Estimates, from a fitted model

# ML-estimated ε_0; ML-estimated fundamental band gap [electron volts]; ML-estimated Debye temperature θ_D [K]
Ge₃NiO₉Sn 10.5 3.7 526
AgP₀.₀₉Nb₀.₉₁O₃ 100 2.9 357
H10SeO8 4.88 5.8 314
Li₂CdSi₀.₀₃Ge₀.₉₇O₄ 7.7 4.3 437
Na₀.₆Ag₀.₄BiMoWO₈ 26.0 2.7 290
Mn₂O₇Pr₂ (Fd3̄m) 17.9 1.6 521
NdTiTa₀.₂Nb₀.₈O₆ 34.8 3.6 452
CsBe2Br5 5.5 6.2 138